Surrogate-model predictions

cubic CaF2(110)/rhombohedral MgTiO3(01-12) stack
functional: estimated r2SCAN+rVV10
work of separation: 0.97 J/m²

Fm-3m YH2(111) on R-3m GeSb2Te4(0001)
functional: estimated r2SCAN+rVV10
remark: this method failed a lab check: work of separation
work of separation: 1.02 J/m²

cubic Co(111)/rhombohedral ZnPdF6(12-32) stack
functional: estimated r2SCAN+rVV10
remark: this method failed a lab check: work of separation
work of separation: 2.2 J/m²

Fm-3m Ni(111) on Immm Rb2PtS2(011)
functional: estimated r2SCAN+rVV10
remark: this method failed a lab check: work of separation
work of separation: 1.08 J/m²

rhombohedral RbTbS2(10-14)/trigonal GeO2(10-10) stack
functional: estimated r2SCAN+rVV10
work of separation: 1.32 J/m²

trigonal Ti6O(10-10)/orthorhombic TaB(010) stack
functional: estimated r2SCAN+rVV10
work of separation: 4.89 J/m²

orthorhombic LaScO3(001)/monoclinic Ga2O3(100) stack
functional: estimated r2SCAN+rVV10
work of separation: 1.06 J/m²

cubic YPt3(110)/cubic LiI(100) stack
functional: estimated r2SCAN+rVV10
remark: this method failed a lab check: work of separation
work of separation: 1.14 J/m²

La(001) on RuSi(110) (caesium chloride structure)
functional: estimated r2SCAN+rVV10
remark: this method has passed no lab check, and failed one on pairs that react
work of separation: 2.54 J/m²

hexagonal Mo2GaC(10-10)/orthorhombic BaZnOS(110) stack
functional: estimated r2SCAN+rVV10
remark: this method failed a lab check: work of separation
work of separation: 1.54 J/m²

film of Cu3Au(111) on zircon-structured HfSiO4(101)
functional: estimated r2SCAN+rVV10
remark: this method failed a lab check: a work of adhesion's change between two substrates
work of separation: 1.06 J/m²

orthorhombic Cu3Al(001)/hexagonal CuI(10-10) stack
functional: estimated r2SCAN+rVV10
remark: this method failed a lab check: work of separation
work of separation: 1.1 J/m²

orthorhombic ScSi(010)/cubic NdHg(110) stack
functional: estimated r2SCAN+rVV10
work of separation: 1.82 J/m²

cubic KCl(100)/tetragonal BaO2(001) stack
functional: estimated r2SCAN+rVV10
work of separation: 0.29 J/m²

Pm-3m RuAl(111) on Fm-3m TiN(100)
functional: estimated r2SCAN+rVV10
work of separation: 2.92 J/m²

cubic SmRh(111)/cubic LaCd(111) stack
functional: estimated r2SCAN+rVV10
work of separation: 2.81 J/m²

film of TiAl(101) on rutile-structured IrO2(101)
functional: estimated r2SCAN+rVV10
remark: this method has passed no lab check, and failed one on pairs that react
work of separation: 5.21 J/m²

P6/mmm TaB2(0001) on Pmc21 AlGaN2(100) [wurtzite (11-20)]
functional: estimated r2SCAN+rVV10
remark: this method failed a lab check: work of separation
work of separation: 3.12 J/m²

cubic HoTl(110)/cubic ZrW2(100) stack
functional: estimated r2SCAN+rVV10
work of separation: 3.38 J/m²

Fm-3m TbTe(100) on P63/mmc VP(10-10)
functional: estimated r2SCAN+rVV10
work of separation: 1.34 J/m²

film of Cu3Au(111) on B-terminated aluminium diboride-structured ScB2(0001)
functional: estimated r2SCAN+rVV10
remark: this method has passed no lab check, and failed one on pairs that react
work of separation: 3.83 J/m²

cubic Ta(100)/hexagonal YB2(10-11) stack
functional: estimated r2SCAN+rVV10
work of separation: 3.51 J/m²

R-3m Ba2NF(10-14) on Pnma BaH2(100)
functional: estimated r2SCAN+rVV10
work of separation: 0.7 J/m²

Sb(0001) on Nb2O5(110) (B-type pentoxide structure)
functional: estimated r2SCAN+rVV10
remark: this method failed a lab check: a work of adhesion's change between two substrates
work of separation: 0.36 J/m²